Rough figures, taken from calculations and perturbed at random.

Question: For the interface of ZnS1−xTex (x = 0.0625) with ZnSe, pseudomorphic on ZnS0.1875Se0.8125(110), what is the hole barrier from the first layer into the second in approximate HSE06 + SOC? Answer: -0.42 eV.
The value we adopt for the approximate r2SCAN meta-GGA segregation energy (from the interior of GaN) of the As-on-N substitutional defect at the interface of In0.25Ga0.75N on (0001)-oriented GaN (areal density 2.85 × 10¹⁴ cm⁻²) is -0.48 eV.
If approximate r2SCAN meta-GGA is used for the Si0.5Ge0.5/Si(110) heterostructure with an interfacial Ge or Si atom replaced by Sn (areal density 1.19 × 10¹⁴ cm⁻²) (remark: the alloy is an ordered stand-in), the resulting segregation energy (from the interior of Si0.5Ge0.5) is -0.02 eV.
In the approximate r2SCAN meta-GGA description of a 2-fold supercell of the Cu Σ13(320) CSL boundary with two vacancies (one on the spacious site, one on the crowded site), the segregation energy per defect is -1.30 eV.
When InP/In0.25Al0.125Ga0.625As on InP(110) is treated with approximate HSE06 + SOC, the electron barrier from the first layer into the second is -0.04 eV.
Here the upper bound on the migration barrier (within the (0 0 1) plane) for migration of the hafnium interstitial in InGaZnO4 (indium gallium zinc oxide) (P2/m, ordered crystalline, q = +4) (remark: In r2SCAN a form with the displaced host atom further from the guest, or the host further rearranged, lies up to 0.9 eV below the lowest compact form) is given by approximate r2SCAN meta-GGA as 2.0 eV.
